Estimates from a network trained on simulations for known or invented materials (not first-principles results).

* skutterudite iron triantimonide: ML-r2SCAN ⟨ωph⟩ 149 cm⁻¹
* BaZnInW intermetallic (P63/mmc): ML-r2SCAN ⟨ωph⟩ 110 cm⁻¹
* CsMg2AlZnF10 (Cm): ML-r2SCAN ⟨ωph⟩ 301 cm⁻¹
* BaRhIn4 (Pmma): ML-r2SCAN ⟨ωph⟩ 104 cm⁻¹
* Ba3SrAs2O9 (P-1): ML-r2SCAN ⟨ωph⟩ 315 cm⁻¹
* CuAlSeS (R3m): ML-r2SCAN ⟨ωph⟩ 214 cm⁻¹
* vanadium monophosphide (VP) (P42/nbc): ML-r2SCAN ⟨ωph⟩ 285 cm⁻¹
* carbon ditelluride (CTe2) (P2): ML-r2SCAN+rVV10 ⟨ωph⟩ 276 cm⁻¹
* silver copper thallium telluride Ag3CuTl4Te8 (P-4): ML-r2SCAN+rVV10 ⟨ωph⟩ 90 cm⁻¹
* MgBiO(AsO4) (P212121): ML-r2SCAN ⟨ωph⟩ 371 cm⁻¹
* aluminium niobate (AlNbO4) (Pnc2): ML-r2SCAN ⟨ωph⟩ 427 cm⁻¹
* ZnB4S7 (C2): ML-r2SCAN ⟨ωph⟩ 393 cm⁻¹